Surrogate-model predictions

tetragonal NbP(001) deposited on cubic Ca3BiN(100) was studied in ML-r2SCAN+rVV10 (remark: this method failed a lab check: work of separation), where its ideal work of separation equals 2.01 J/m².
Within ML-r2SCAN+rVV10, I4/mmm HfH2(101) on P4/nmm SrTiN2(001) (remark: this method failed a lab check: work of separation) is found to have an ideal work of separation of 0.88 J/m².
Within ML-r2SCAN+rVV10, hexagonal Co(10-10) deposited on monoclinic Co2Al9(101) is found to have an ideal work of separation of 3.82 J/m².
bcc W(110) deposited on trigonal AgScSe2(0001) was studied in ML-r2SCAN+rVV10 (remark: this method failed a lab check: work of separation), where its ideal work of separation equals 1.5 J/m².
Within ML-r2SCAN+rVV10, Fm-3m SrF2(110) on Fddd Ag2SeO4(011) is found to have an ideal work of separation of 0.72 J/m².
Within ML-r2SCAN+rVV10, α-Pt2Si(101) deposited on rhombohedral RbErO2(0001) (remark: this method failed a lab check: work of separation) is found to have an ideal work of separation of 0.5 J/m².
Pnma PtGe(001) on I41/a ZrGeO4(103) was studied in ML-r2SCAN+rVV10 (remark: this method failed a lab check: work of separation), where its ideal work of separation equals 1.36 J/m².
Within ML-r2SCAN+rVV10, fcc Co(111) deposited on rhombohedral RbPrSe2(10-11) (remark: this method failed a lab check: work of separation) is found to have an ideal work of separation of 0.96 J/m².
tetragonal HfSiS(001) deposited on stannite Ag2ZnSnS4(001) was studied in ML-r2SCAN+rVV10 (remark: this method failed a lab check: work of separation), where its ideal work of separation equals 0.41 J/m².
Within ML-r2SCAN+rVV10, antiperovskite Ti3InN(110) deposited on CrB-type NiB(111) is found to have an ideal work of separation of 4.43 J/m².
I4/mmm Bi2O2Se(103) on Pnma LaYO3(100) was studied in ML-r2SCAN+rVV10, where its ideal work of separation equals 1.16 J/m².
Within ML-r2SCAN+rVV10, tetragonal CuGaSe2(110) deposited on cubic Li3Sb(110) is found to have an ideal work of separation of 0.72 J/m².